# Estimates from a network trained on simulations (not calculations)

We ran ML-HSE06 + SOC on the junction between In<sub>0.5</sub>Ga<sub>0.5</sub>Sb and In<sub>0.4375</sub>Al<sub>0.5625</sub>As<sub>0.125</sub>Sb<sub>0.875</sub>, strained to InP<sub>0.5625</sub>Sb<sub>0.4375</sub> (110) (remark: this method failed a lab check) and found that its hole barrier from In<sub>0.5</sub>Ga<sub>0.5</sub>Sb into In<sub>0.4375</sub>Al<sub>0.5625</sub>As<sub>0.125</sub>Sb<sub>0.875</sub> is 0.36 eV.
We ran ML-r2SCAN on Hf<sub>2</sub>Zr<sub>2</sub>O (P-3) and found that its plasma energy ħω_p is 2.73 eV.
We ran ML-r²SCAN on a learned potential's paths on B hopping between interstitial positions in NbNiB (Cmcm) (path: the easiest) and found that its migration energy is 1.88 eV.
We ran ML-r²SCAN with HSE06's shift on a-Si<sub>0.44</sub>Al<sub>0.3</sub>B<sub>0.21</sub>Ca<sub>0.05</sub>O<sub>1.695</sub> (remark: a learned potential made the glass; this method failed a lab check) and found that its predicted optical band gap (Tauc) is 6.92 eV.
We ran ML-r2SCAN on the VPt/AlN(0001) interface and found that its specific interfacial energy is 2.08 J m-2.
We ran ML-r²SCAN+rVV10 on CsNa<sub>2</sub>AsO<sub>4</sub> (P2<sub>1</sub>/m) and found that its m<sub>h</sub>* is 7.3 m₀.
We ran ML-r²SCAN+rVV10 on a-AlBHfO<sub>x</sub>N<sub>y</sub> (Al:B:Hf = 46:29:25, O:N = 79:21) (remark: a learned potential made the glass) and found that its energy of formation ΔE<sub>f</sub> is -2.74 eV per atom.
When Y<sub>10</sub>Ga<sub>7</sub>Ag<sub>22</sub>Rh (P1) is calculated with ML-r²SCAN, from the Fermi surface, the average plasma frequency is 2.50 eV.